Crystal & Symmetry & Method & Remark & Result \\
\hline
NbTe2(20-1)/NdScO3(001) stack & - & ML-r²SCAN+rVV10 with HSE06 band edges & this method failed a lab check; 4f levels left out & electron barrier 4.3 eV \\
AlCa2Pd6Sn & No. 12 & ML-r2SCAN & - & formation energy -0.7 eV per atom \\